Rough figures, taken from calculations and perturbed at random

Formula	Symmetry	Case	Theory	Remark	Result
HfO₂	No. 29	nitrogen-on-oxygen substitution complexed with a strontium-on-hafnium substitution	approximate HSE06 hybrid DFT	the host may rearrange around N_O–Sr_Hf(+3)	(+3/+2) triple donor level above the valence band 1.56 eV
4H-SiC	P63mc	O on C's site next to S on C's site	approximate HSE06 hybrid DFT	-	binding energy Eb (energy cost of separating the pair) for O(C) (q = 0) + S(C) (q = 0) → (O(C)–S(C)) (q = 0) 0.84 eV
corundum Al₂O₃	No. 167	Ruᵢ diffusion, q=+2	approximate r2SCAN meta-GGA	At the highest saddle the closed shell isn't the lowest electronic state	E_mig along [0 0 1] 4.64 eV
HfZrO4	Pc	La on Zr's site next to Mg on Hf's site, an ordered alloy	approximate HSE06 hybrid DFT	the host may rearrange around La_Zr–Mg_Hf(+1); the host may rearrange around Mg_Hf(+1); a lower state of Mg_Hf(+1) may be missing	binding energy Eb (energy cost of separating the pair) for La(Zr) (q = 0) + Mg(Hf) (q = +1) → (La(Zr)–Mg(Hf)) (q = +1) 1.11 eV
wurtzite GaN	P63mc	Zn on Ga's site next to interstitial Be	approximate HSE06 hybrid DFT	-	binding energy Eb (energy cost of separating the pair) for neutral defects 4.67 eV
monoclinic Ga₂O₃	-	magnesium-on-gallium substitution complexed with a hydrogen interstitial	approximate HSE06 hybrid DFT	-	(+1/0) donor level above the valence band 0.8 eV